# Properties predicted by machine learning for possibly hypothetical materials (not first-principles results)

compound & symmetry & case & functional & result \\
\hline
Y$_3$AlO$_6$ & R$\bar{3}$ & (21$\bar{3}$1) facet & ML-DFT (r2SCAN) & surface energy 1.37 J/m² \\
CaB$_2$S$_3$O$_{13}$ & Pm & temp. 300 K & ML-DFT (r2SCAN) & isotopically pure lattice thermal conductivity 1.67 W/(m K) \\